Approximate values: calculated results with some random noise added.

Estimated binding energy (positive if they attract) (Fermi level at mid-gap) for the $\mathrm{S_{C}}$–$\mathrm{O_{C}}$ complex in cubic diamond (C) (remark: O_C–S_C(0) has rearranged away from the named sites) (approximate HSE): 4.85 eV.
What does approximate HSE give for the binding energy (positive if they attract) (between neutral defects) of As on Si's site next to Ge on Si's site in 4H-SiC (P63mc)? 0.47 eV.
Estimated valence offset (film less substrate) for F-43m HoNiSb(110) on Pnma PrScO3(100) (remark: 4f levels left out) (approximate r²SCAN+rVV10 with HSE06 band edges): about 3.62 eV.
Based on approximate HSE, the transition level above valence band (-3/-5) for the $\mathrm{Ta_{Hf}}$–$\mathrm{C_{O}}$ complex in ferroelectric orthorhombic HfO$_{2}$ (remark: some electrons of C_O–Ta_Hf(-5) may be the host's own; C_O–Ta_Hf(-5) may not be converged) is estimated at 5.64 eV.
Approximate HSE | the $\mathrm{S_{C}}$–$\mathrm{Al_{C}}$ complex in cubic diamond (C) | binding energy (positive if they attract) (between neutral defects) | about 4.06 eV
The vacancy formation energy obtained with approximate r²SCAN for Nb migration by the vacancy mechanism in Cu (Fm-3m, fcc, on Cu's site, paired with a vacancy of Cu) is about 1.04 eV.
For the $\mathrm{Re_{Mo}}$–$\mathrm{Cl_{S}}$ complex in 2H-MoS$_{2}$, the lowest energy found relative to the nearest pair (charge +2, 3.98 Å apart) at the approximate r²SCAN level of theory is about -0.56 eV.
